Properties predicted by machine learning for possibly hypothetical materials

When Cu2Ni3S4 (R3m) is calculated with ML-HSE06, the estimated band gap with spin-orbit coupling is 0.14 eV. We ran ML-r2SCAN on monoclinic Hf$_{2}$ScTa$_{2}$MnSi$_{3}$ (C2/m, no. 12) and found that its estimated band gap with spin-orbit coupling is 0.00 eV.